Estimates, from a fitted model

For each compound: ML-estimated energy gap [eV]; ML-estimated volume modulus [gigapascals]; ML-estimated Debye θ [K]; ML-estimated Young modulus [GPa]; ML-estimated melting point T_m [K]
LaTbV$_{2}$O$_{8}$ (I4$_{1}$/amd) is 3.4 113 386 114 1991
Rb$_{2}$Hg$_{3}$Ge$_{2}$Te$_{8}$ is 1.1 17.1 120 22.8 754
SnBeAg$_{2}$O$_{4}$ is 2.1 121 295 81 1355
Sr$_{0.3}$Ca$_{1.7}$MgSb$_{2}$ is 1.0 38.9 260 61 1445
VH$_{8}$CNO$_{4}$ is 3.3 27.2 397 36.4 554
Sr$_{4}$InGa$_{4}$ClO$_{11}$ is 4.3 89 362 95 1876
Ge$_{0.12}$TePb$_{0.88}$ is 0.29 40.6 171 59 1096
Sc$_{1.3}$Bi$_{0.7}$O$_{3}$ is 3.0 115 421 156 1809
SiPbS3 is 2.6 31.1 214 43.0 1037
SrAlSiN$_{3}$ is 4.5 159 640 231 2006
Sn$_{0.1}$Hf$_{0.9}$O$_{2}$ is 5.6 203 468 247 2467
La2Ge2N4O is 3.3 132 424 172 1730
BaMgIn$_{4}$Se$_{2}$S$_{6}$ is 2.5 37.7 223 49.2 1298
KFeAs$_{2}$O$_{7}$ is 2.5 53 381 79 1191
SrSiTeO$_{6}$ is 4.9 110 480 149 1726
Al$_{2}$Bi$_{4}$Pb$_{4}$S$_{13}$ (Pbam) is 1.1 38.0 198 51 1023
LiCdAs is 0.60 52 299 81 1211
KTmCdSe3 is 2.5 29.9 185 43.6 1346
BaLiPSe$_{4}$ is 2.6 25.7 187 32.2 1066
Sr$_{0.97}$Eu$_{0.03}$Al$_{12}$O$_{19}$ is 7.5 212 854 301 1987
Lu4Ti(SeO)4 is 0.29 84 263 102 1876
Ge$_{2}$Sb$_{2}$S$_{4}$Se is 1.5 32.4 226 43.5 816
CdNaGaS₃ (Pnma) is 3.0 40.2 241 41.7 1130
Cs2GeTe3 is 1.4 11.6 109 14.6 847